Estimates, from a fitted model

Columns: ML-estimated work function Φ [eV]; ML-estimated bulk modulus K [GPa]; ML-estimated mean atomic volume [Å³]
HSi2, 4.64, 31, 17.70
CaGeS2, 4.53, 48, 22.7
Ce6Zn23, 3.75, 67, 19.37
Al0.3Ta0.7, 4.38, 190, 17.11
PdS1.6Te0.4, 5.14, 47, 20.0
Cr2HNaO7Pr2, 3.96, 140, 11.63
IrO(SO4), 6.25, 59, 12.38
H2PbC2S2N2F2, 5.12, 18, 14.93
Nb2Te4Ge, 4.48, 52, 26.1
Zn2Ru3S8, 5.16, 110, 17.08
Bi0.9O0.1, 4.28, 42, 30.8
Al0.25In0.75N, 4.62, 150, 13.95
RbFe2Sb2, 1.58, 35, 25.4
Y0.16Tb1.84CdGe2, 3.83, 80, 22.4
Al0.93Co0.16B1.84, 4.56, 180, 8.82
Pd0.98Ni0.02, 5.35, 190, 14.80
Cs3HgCl5, 4.34, 12, 35.8
GaGeS, 5.11, 37, 22.0
Pd0.8Ni0.2, 5.07, 190, 14.06
GeH6Br3NO, 4.83, 13, 15.77
BaPd, 2.40, 36, 30.4
S2O5, 5.72, 9, 16.01
AlGeTe, 4.88, 31, 27.3
PIr, 5.36, 240, 14.25
LiB15, 4.22, 190, 7.47
Yb0.25Sm1.75Sn2O7 (space group Fd-3m), 4.89, 190, 13.06
BaCaSeF, 2.79, 50, 25.0
Zn0.8Si1.2N2, 5.34, 210, 10.29
Rb3Pt2N6 (space group R-3), 2.86, 33, 20.8
ZrS0.97Se1.03, 5.30, 37, 23.9
Ag2LaI4 (space group I-4), 4.82, 19, 35.1
BaS6, 4.70, 18, 26.0